Surrogate-model predictions for materials that may not exist (not first-principles results):

LiCuAl2S4 in Pmn21, no. 31, neutral V_S, S-rich by ML-r2SCAN+rVV10 -> defect formation energy 3.87 eV
Zr3MoN6 in Ia-3, no. 206, neutral V_N, N-rich by ML-r2SCAN -> defect formation energy 1.03 eV
MgZrGa2O6 in P-1, no. 2, Zr_i by ML-HSE06 (remark: further charges may be stable) -> transition level above valence band (0/-1) 4.91 eV
P-4m2 CdZnTe2(100) [zincblende (110)] on Fmmm Tl2P3(111) by ML-r2SCAN+rVV10 with HSE06 band edges -> valence offset (film less substrate) -0.45 eV
melt-quenched amorphous Y0.35Ge0.26S0.39 by ML-r2SCAN (remark: a learned potential made the glass) -> static dielectric constant 20.2
Nb2SiO7 in F222, no. 22 by ML-G0W0 with spin-orbit coupling -> estimated band gap 4.37 eV
melt-quenched amorphous tin tungsten phosphorus oxynitride (W/(Sn+W+P) = 0.16, P/(Sn+W+P) = 0.03, N/(N+O) = 0.45) by ML-r2SCAN with HSE06's shift (remark: a learned potential made the glass; this method failed a lab check) -> estimated Tauc gap 2.18 eV
InNbO3 in Pbca, no. 61 by ML-r2SCANh -> static permittivity 48.2